{"formula": "tetragonal Sc₂MoO₆", "sg": "I4₁/acd", "case": "T = 300 K", "xc": "ML-r2SCAN", "isotopically pure κph [W m⁻¹ K⁻¹]": 3.09}
{"formula": "monoclinic In₅Cl₄F₃", "sg": "C2/m", "case": "T = 300 K", "xc": "ML-r2SCAN", "isotopically pure κph [W m⁻¹ K⁻¹]": 0.50}
{"formula": "triclinic C₁₂H₁₂Br₄CuN₂", "sg": "P1̄", "case": "temperature: 300", "xc": "ML-r2SCAN+rVV10", "directionally averaged lattice thermal conductivity κl at 300 K for a monoisotopic composition (Peierls–Boltzmann equation, r2SCAN) [W m⁻¹ K⁻¹]": 1.13}
{"formula": "rhombohedral ordered Ba₀.₅Ca₀.₅Te", "sg": "R3̄m", "case": "temperature: 300", "xc": "ML-r2SCAN+rVV10", "directionally averaged lattice thermal conductivity κl at 300 K for a monoisotopic composition (Peierls–Boltzmann equation, r2SCAN) [W m⁻¹ K⁻¹]": 4.9}
{"formula": "Sr3CdO4", "sg": "R-3c", "case": "at 300 K", "xc": "ML-r2SCAN", "isotopically pure κph [W m⁻¹ K⁻¹]": 4.6}
{"formula": "monoclinic K₄MnAs₂S₈", "sg": "P2/c", "case": "T = 300 K", "xc": "ML-r2SCAN+rVV10", "isotopically pure κph [W m⁻¹ K⁻¹]": 0.52}
{"formula": "MgAs2O6", "sg": "P-31m", "xc": "ML-r2SCAN", "directionally averaged lattice thermal conductivity κl at 300 K for a monoisotopic composition (Peierls–Boltzmann equation, r2SCAN) [W m⁻¹ K⁻¹]": 19.7}
{"formula": "orthorhombic MgAl₂SiP₄", "sg": "Pmn2₁", "case": "T = 300 K", "xc": "ML-r2SCAN+rVV10", "isotopically pure κph [W m⁻¹ K⁻¹]": 34}
{"formula": "triclinic Li₂PtAl₃O₆", "sg": "P1̄", "case": "T = 300 K", "xc": "ML-r2SCAN", "isotopically pure κph [W m⁻¹ K⁻¹]": 14.3}
{"formula": "monoclinic NaAlSi₂As₄", "sg": "P2₁/c", "xc": "ML-r2SCAN", "directionally averaged lattice thermal conductivity κl at 300 K for a monoisotopic composition (Peierls–Boltzmann equation, r2SCAN) [W m⁻¹ K⁻¹]": 2.05}
{"formula": "monoclinic C₄H₇N₃O₂S", "sg": "P2/c", "xc": "ML-r2SCAN", "directionally averaged lattice thermal conductivity κl at 300 K for a monoisotopic composition (Peierls–Boltzmann equation, r2SCAN) [W m⁻¹ K⁻¹]": 1.59}
{"formula": "monoclinic MgGa₂SnN₄", "sg": "C2/c", "case": "temperature: 300", "xc": "ML-r2SCAN", "directionally averaged lattice thermal conductivity κl at 300 K for a monoisotopic composition (Peierls–Boltzmann equation, r2SCAN) [W m⁻¹ K⁻¹]": 52}